Pt(111) on Ta-terminated tungsten carbide-structured TaN(10−12) / ML-r2SCAN+rVV10 (remark: this method failed a lab check) / work of separation: 5.3 J m⁻²
NiIr(100) [I41md] / ML-DFT-r2SCAN / γ_surf: 2.5 J m⁻²
Si2CuMg [R3m] / ML-DFT-r2SCAN / predicted energy gap: 0.0 eV
amorphous In58Zn26Al16 oxide / ML-DFT-r2SCAN (remark: a learned potential made the glass) / DC dielectric constant: 14
Sn(100) on MgO(110) / ML-r2SCAN+rVV10 with HSE06 band edges / Schottky barrier Φn: 2.9 eV
ZrI2 bilayer / ML-r2SCAN+rVV10 (remark: this method failed a lab check) / work of separation: 0.25 J m⁻²
PbHfO3–BaSn0.25Hf0.75O3 heterointerface, strained to PbZrO3 (001) / an ML model of a dielectric-dependent hybrid + SOC (remark: this method failed a lab check) / VBO (PbHfO3 − BaHf0.75Sn0.25O3): 1.2 eV
MoLaB3 [P21/m], neutral La vacancy defect (VLa), at the La-rich extreme / ML-DFT-r2SCAN / E_form: 2.9 eV